Machine-learning estimates for known or invented materials:

amorphous 47.1SiO2-37.9HfO2-14.9Al2O3 (mol%) by ML-DFT (r2SCAN) (remark: a learned potential made the glass) => zero-frequency dielectric constant 8.6
amorphous W53Zn23Ga16Zr8 oxide by ML-DFT (r2SCAN) (remark: a learned potential made the glass) => zero-frequency dielectric constant 10.8
amorphous H55Al38Zr7 oxynitride with 45% N by ML-DFT (r2SCAN) (remark: a learned potential made the glass) => zero-frequency dielectric constant 9.3
amorphous As33Te43Se10S14 by ML-DFT (r2SCAN) (remark: a learned potential made the glass) => zero-frequency dielectric constant 20.3